Rough figures, taken from calculations and perturbed at random

Compound & Space group & Case & Method & Remark & Result \\
\hline
BN & F-43m & complex of C replacing a N atom and substitutional O on the N sublattice & approximate HSE06 & - & reaction energy gain for C_N(0) + O_N(+1) → C_N–O_N(+1) -0.12 eV \\
HfZrO4 & Pc & single La atom replacing Hf and one H atom in an interstitial position on neighbouring sites, an ordered alloy & approximate HSE06 & - & complex binding energy for total charge -2 0.88 eV \\
monoclinic HfO2 & - & substitutional Ti on the Hf site with In occupying one Hf site as its nearest neighbour & approximate HSE06 & - & stabilization energy of the pair in In_Hf(-1) + Ti_Hf(-2) → In_Hf–Ti_Hf(-3) -0.56 eV \\
β-Ga2O3 & - & Mg on Ga's site next to a vacancy of O & approximate HSE06 & - & energy released by the reaction Mg_Ga(-1) + v_O(+2) → Mg_Ga–v_O(+1) 0.92 eV \\
4H-SiC & - & complex of phosphorus substituting for carbon and phosphorus in place of one carbon atom & approximate HSE06 & - & binding energy for P_C(+1) + P_C(+1) → P_C–P_C(+2) -0.51 eV \\
zinc-blende AlAs & F-43m & Be_Al-O_As pair & approximate HSE06 & - & binding energy (positive if they attract) (Fermi level at mid-gap) 1.41 eV \\
diamond cubic Si & Fd-3m & nearest-neighbor pair of interstitial Si and Pt on the Si site & approximate HSE06 & Pt_Si–Si_i(+1) has rearranged away from the named sites & binding energy (positive if they attract) (Pt_Si(0) + Si_i(+1) → Pt_Si–Si_i(+1)) 3.41 eV \\
2H-MoS2 & P63/mmc & Cl occupying one S site with Cl occupying one S site as its nearest neighbour & approximate HSE06 & - & binding energy (positive if they attract) (Fermi level at mid-gap) 0.07 eV \\